Crystal & Space group & Theory & Result \\
\hline
orthorhombic TiFe$_{2}$Ba$_{3}$Te$_{8}$ & Ama2 & ML-r2SCAN+U & hole mass (along c) 1.82 m_e \\
monoclinic Au$_{4}$Ag$_{3}$Mg$_{2}$ & C2/m & ML-r2SCAN & wavelength (dip in reflectance) 436 nm \\
cubic Au$_{2}$AgZn$_{3}$Ta$_{6}$Sr$_{3}$ & Pm$\bar{3}$ & ML-r2SCAN & reflectance (550 nm) 53.9 % \\
trigonal Ta$_{2}$TiSe$_{2}$Te$_{4}$ & P3m1 & ML-r2SCAN+rVV10 & density 7.57 g/cm³ \\